Estimates for ideal, clean interfaces

Compound & Method & Remark & Work of separation (WoS) [J m-2] \\
\hline
Fm-3m La(111) on I4/mmm Sr4As2O(001) & ML-predicted r2SCAN+rVV10 & this method failed a lab check: work of separation & 0.94 \\